{"formula": "Ti6SnGeO16", "sg": "I-4m2, tetragonal", "case": "interchange of one Ge atom and one Ti atom, charge: 0", "xc": "ML-DFT-r2SCAN", "energy to exchange two nearby atoms [eV]": -0.20}
{"formula": "SrSn3Ge4Te8", "sg": "R3m, rhombohedral", "xc": "ML-r²SCAN+rVV10", "static dielectric constant": 198}
{"formula": "K2CuAsS4", "sg": "Fddd", "xc": "ML-DFT-HSE06", "formation energy [eV per atom]": -0.71}
{"formula": "Bi24AuSb7Se48", "sg": "P1, triclinic", "xc": "ML-r²SCAN+rVV10", "shear modulus [GPa]": 11.6}
{"formula": "amorphous Co68Ba18Ta11P3", "xc": "ML-DFT-r2SCAN", "remark": "a learned potential made the glass; the modulus is about 15% above a fully relaxed glass's", "Young's modulus [GPa]": 58}
{"formula": "Zr3Au/CdS (0001) Schottky junction", "xc": "ML-DFT-r2SCAN", "interface energy [J/m²]": -1.21}
{"formula": "TiNbSe4", "sg": "C2/m", "xc": "ML-r²SCAN+rVV10", "formation energy [eV per atom]": -1.13}
{"formula": "Nb", "case": "isolated Al solute atom", "xc": "ML-DFT-r2SCAN", "heat of solution from its element [eV]": -0.75}
{"formula": "Mn(OH)Cl", "sg": "Pnma, orthorhombic", "xc": "ML-r²SCAN, quasi-harmonic to first order", "mean linear thermal expansion at 300 K by r2SCAN [10⁻⁶/K]": 19.0}
{"formula": "Ca2SO5", "sg": "C2/c, monoclinic", "case": "(100) surface plane", "xc": "ML-DFT-r2SCAN", "ionization potential [eV]": 6.18}
{"formula": "Sr3NiPtO6", "sg": "R-3c, rhombohedral", "case": "(11-20) surface plane, from the bulk band edges", "xc": "ML-DFT-r2SCAN", "ionization potential [eV]": 3.07}
{"formula": "MgAg/4H-SiC (0001) Schottky junction", "xc": "ML-DFT-r2SCAN", "interface energy [J/m²]": 1.85}
{"formula": "Mn2WGe", "sg": "R-3, rhombohedral", "xc": "ML-DFT-r2SCAN", "formation energy [eV per atom]": 0.03}
{"formula": "Ca2ZnGe3Mo", "sg": "P-31c, trigonal", "case": "(0001) surface plane", "xc": "ML-DFT-r2SCAN", "surface energy [J/m²]": 0.78}
{"formula": "C22H12S4", "sg": "C2/c, monoclinic", "xc": "ML-G0W0 with spin-orbit coupling", "predicted band gap [eV]": 3.17}
{"formula": "BaOsTeO6", "sg": "P312, trigonal", "xc": "ML-DFT-r2SCAN", "electronic permittivity": 4.57}
{"formula": "HfO2 with a crystalline Pd metal gate, interfacial oxygen 7 nm⁻²", "xc": "ML-DFT-r2SCAN", "remark": "a learned potential made the glass; this method failed a lab check", "effective work function [eV]": 6.35}
{"formula": "YCuSnS3", "sg": "Ama2, orthorhombic", "case": "(140) surface plane, from the bulk band edges", "xc": "ML-DFT-r2SCAN", "ionization potential [eV]": 5.10}
{"formula": "Li2Pt5V", "sg": "Immm, orthorhombic", "case": "(112) surface plane", "xc": "ML-DFT-r2SCAN", "surface energy [J/m²]": 1.63}
{"formula": "In0.125Ga0.875As0.1875Sb0.8125/In0.5Ga0.5As on GaSb(001)", "xc": "ML-HSE06 with spin–orbit coupling", "remark": "this method failed a lab check", "hole barrier from the first layer into the second [eV]": 0.34}
{"formula": "HfO2 with a BaIn metal gate", "xc": "ML-DFT-r2SCAN", "remark": "a learned potential made the glass; this method failed a lab check", "effective work function [eV]": 3.26}
{"formula": "NaLiZr2Al2O8", "sg": "P63/m, hexagonal", "xc": "ML-DFT-r2SCAN", "shear modulus [GPa]": 54}
{"formula": "Ca10Nb2V3Co5O30", "sg": "R3, rhombohedral", "case": "(0001) surface plane, from the bulk band edges", "xc": "ML-DFT-HSE06", "ionization potential [eV]": 6.35}
{"formula": "Ac2O3", "sg": "C2/m, monoclinic", "xc": "ML-DFT-PBEsol", "bulk modulus [GPa]": 108}